alpha-copper divanadate by ML-HSE06 hybrid DFT -> electronic part of the relative permittivity (ε_el) 4.1
ordered Zr1.5Ti10.5Zn16In7H (P-62m) by ML-r2SCAN meta-GGA -> compression modulus 104 GPa
LiHoTe2 (R-3m) by ML-r²SCAN+rVV10 -> isotopically pure average lattice thermal conductivity at 300 K (r2SCAN, BTE) 1.9 W/(m·K)
Y2BaSe4 (Pnma) by ML-r²SCAN and r²SCAN+rVV10 -> static dielectric constant 14
In0.75Ga0.25As/In0.25Al0.625Ga0.125As heterostructure, strained to InAs (001) by ML-HSE06+SOC (remark: this method failed a lab check) -> valence band offset E_v(first layer) − E_v(second layer) 0.1 eV
palladium in aluminum at 500 K by ML-r2SCAN meta-GGA -> segregation free energy at grain boundaries (ΔF_seg) -0.4 eV
BaNbO3Cl (Pnma), (101) surface, from the bulk band edges by ML-HSE06 hybrid DFT -> valence band maximum below the vacuum level 7.7 eV
Au2Bi/AlN(10-10) metal-semiconductor junction by ML-r2SCAN meta-GGA -> specific interfacial energy 1.7 J m⁻²
NiCaMgGe3O9 (P3) by ML-r²SCAN+U and HSE06 -> electronic part of the relative permittivity (ε_el) 3.3
Hf3CeO8 (P1), Al substituting for Hf by an ML model of the study of a defect (r²SCAN, against HSE06's band edges) (remark: further charges may be stable) -> ΔH_f of the defect at E_F = E_VBM + E_g/2 in its most favorable growth limit 1.8 eV
VAl4O7 (Cmcm), neutral O vacancy, μ_O at the O-rich limit by ML-r²SCAN+U -> formation energy 6.5 eV
LaBO3 (P-1), (10-1) surface by ML-r2SCAN meta-GGA -> valence band maximum below the vacuum level 6.0 eV
chalcopyrite MgSiSb2, T = 300 K by ML-r²SCAN+rVV10 -> lattice thermal conductivity κ_pure of isotopically pure material 12 W/(m·K)
a-Si0.53La0.47Ox by an ML model of a learned potential -> ρ 4.4 g/cm^3
a-In–Ge–Se (11 at.% In, 56 at.% Ge and 33 at.% Se) by ML-r2SCAN meta-GGA (remark: a learned potential made the glass) -> static relative permittivity ε_r 24
SnHgAg2Te3S (Cm), F substituting for Te by ML-r²SCAN+rVV10 with HSE06 band edges (remark: further charges may be stable) -> (0/1+) level relative to the valence band maximum 0.5 eV